Surrogate-model predictions

compound & system & method & remark & transition level above valence band (+6/+4) [eV] \\
\hline
ferroelectric orthorhombic hafnia & W at the Hf position next to C at the O position & estimated HSE & shallow levels aren't counted & 2.37 \\